Estimated by a model fitted to DFT

compound & space group & case & method & result \\
\hline
zincblende GaSb & F-43m & complex of a tellurium dopant on an antimony site and an interstitial hydrogen atom & ML-estimated HSE06 & E_bind for Te_Sb⁺¹ + H_i⁺¹ → (Te_Sb-H_i)⁺² (> 0 is attractive) -0.19 eV \\
α-quartz SiO2 & P3221 & Ag on Si's site next to Zn on Si's site & estimated HSE06 & E_bind for Ag_Si⁰ + Zn_Si⁻¹ → (Ag_Si-Zn_Si)⁻¹ (> 0 is attractive) 1.73 eV \\
wurtzite BeO & P63mc & Cl on O's site next to K on Be's site & estimated HSE06 & E_bind for Cl_O⁺¹ + K_Be⁻¹ → (Cl_O-K_Be)⁰ (> 0 is attractive) 1.78 eV \\
diamond cubic Si & - & complex of a substitutional phosphorus dopant and an interstitial manganese atom & estimated HSE06 & E_bind for P_Si⁺¹ + Mn_i⁺¹ → (P_Si-Mn_i)⁺² (> 0 is attractive) -0.32 eV \\
rutile GeO2 & P42/mnm & complex of a carbon dopant on an oxygen site and a germanium vacancy & ML-HSE06 & E_bind for C_O⁰ + V_Ge⁻¹ → (C_O-V_Ge)⁻¹ (> 0 is attractive) 5.31 eV \\
CaF2 & Fm-3m & complex of an interstitial hydrogen atom and an interstitial lithium atom & surrogate HSE06 & E_bind for H_i⁺¹ + Li_i⁺¹ → (H_i-Li_i)⁺² (> 0 is attractive) -0.28 eV \\
4H-SiC & - & complex of a boron dopant on a carbon site and an interstitial nitrogen atom & ML-HSE06 & E_bind for E_F at the CBM (> 0 is attractive) -0.34 eV \\
β-Ga2O3 & C2/m & complex of a potassium dopant on a gallium site and an yttrium dopant on a gallium site & estimated HSE06 & E_bind for K_Ga⁻¹ + Y_Ga⁰ → (K_Ga-Y_Ga)⁻¹ (> 0 is attractive) 0.2 eV \\
tetragonal SrTiO3 & I4/mcm & F on O's site next to F on O's site & ML-predicted HSE06 & E_bind for E_F at midgap (> 0 is attractive) -0.15 eV \\
beta-Si3N4 & P63/m & Mg on Si's site next to interstitial Fe & ML-estimated HSE06 & E_bind for Mg_Si⁻¹ + Fe_i⁺¹ → (Mg_Si-Fe_i)⁰ (> 0 is attractive) 2.42 eV \\
diamond-cubic Ge & Fd-3m & Ag on Ge's site next to interstitial Ni & ML-estimated HSE06 & E_bind for E_F at the CBM (> 0 is attractive) 0.53 eV \\
ZnTe & F-43m & C on Te's site next to C on Zn's site & estimated HSE06 & E_bind for neutral pair from neutral constituents (> 0 is attractive) 2.94 eV \\
2H-WSe2 & P63/mmc & I on Se's site next to interstitial K & ML-HSE06 & E_bind for I_Se⁺¹ + K_i⁺¹ → (I_Se-K_i)⁺² (> 0 is attractive) -0.42 eV \\
monoclinic ZrO2 & P21/c & complex of a boron dopant on a zirconium site and a tantalum dopant on a zirconium site & ML-HSE06 & E_bind for B_Zr⁻¹ + Ta_Zr⁰ → (B_Zr-Ta_Zr)⁻¹ (> 0 is attractive) 0.24 eV \\
monoclinic HfO2 & P21/c & complex of a copper dopant on a hafnium site and a lanthanum dopant on a hafnium site & ML-predicted HSE06 & E_bind for neutral pair from neutral constituents (> 0 is attractive) 1.47 eV \\
w-AlN & - & complex of a magnesium dopant on an aluminum site and an interstitial nickel atom & estimated HSE06 & E_bind for neutral pair from neutral constituents (> 0 is attractive) 2.86 eV \\